Surrogate-model predictions

* monoclinic hafnia, copper atom occupying a hafnium lattice site next to an interstitial iron atom: ML-estimated HSE (remark: shallow levels aren't counted) (2+/+) CTL above the VBM 1.36 eV